Estimated by a model fitted to DFT

P63/mcm Ti5Si3(10-10) on P4/mbm Hf3Si2(110) by estimated r²SCAN+rVV10 -> work of separation 4.1 J/m2
Ir (111) (Fm-3m)/YPt2 (111) (Fd-3m) stack by estimated r²SCAN+rVV10 -> work of separation 4.4 J/m2